# A fitted model's guesses for materials that may not exist

tetragonal ThOS(001) deposited on anti-Ruddlesden-Popper Ca4P2O(001)
functional: ML-r²SCAN+rVV10 with HSE06 band edges
valence band offset ΔE_v (positive if lower in Ca4P2O): -1.5 eV

cubic HfO2(111) deposited on hexagonal In2Se3(10-10)
functional: ML-r²SCAN+rVV10 with HSE06 band edges
valence band offset ΔE_v (positive if lower in In2Se3): -2.0 eV

hexagonal InGaO3(11-20) deposited on cubic Xe(110)
functional: ML-r²SCAN+rVV10 with HSE06 band edges
valence band offset ΔE_v (positive if lower in Xe): 1.0 eV

orthorhombic GeSe(100) deposited on monoclinic HfSe3(001)
functional: ML-r²SCAN+rVV10 with HSE06 band edges
valence band offset ΔE_v (positive if lower in HfSe3): 0.5 eV

hexagonal CdSe(10-10) deposited on β-K2SO4(010)
functional: ML-r²SCAN+rVV10 with HSE06 band edges
valence band offset ΔE_v (positive if lower in K2SO4): 2.4 eV

trigonal MgCl2(0001) deposited on chalcopyrite ZnSnSb2(110)
functional: ML-r²SCAN+rVV10 with HSE06 band edges
valence band offset ΔE_v (positive if lower in ZnSnSb2): -4.4 eV

monoclinic Y2GeO5(10-1) deposited on cubic SrS(100)
functional: ML-r²SCAN+rVV10 with HSE06 band edges
valence band offset ΔE_v (positive if lower in SrS): -2.1 eV

rock-salt KH(100) deposited on cubic YNiBi(100)
functional: ML-r²SCAN+rVV10 with HSE06 band edges
valence band offset ΔE_v (positive if lower in YNiBi): -3.7 eV

cubic Cu3TaS4(100) deposited on tetragonal AgGaS2(110)
functional: ML-r²SCAN+rVV10 with HSE06 band edges
valence band offset ΔE_v (positive if lower in AgGaS2): 0.5 eV

α-Cr2O3(0001) deposited on orthorhombic Ta3N5(001)
functional: ML-r²SCAN+rVV10 with HSE06 band edges
valence band offset ΔE_v (positive if lower in Ta3N5): -1.0 eV

R-3c Ga2O3(0001) on P21/c Bi2O3(010), fit 2
functional: ML-r²SCAN+rVV10 with HSE06 band edges
valence band offset ΔE_v (positive if lower in Bi2O3): -1.2 eV

hexagonal CaIn2P2(0001) deposited on cubic Rb2PtCl6(100)
functional: ML-r²SCAN+rVV10 with HSE06 band edges
valence band offset ΔE_v (positive if lower in Rb2PtCl6): 2.3 eV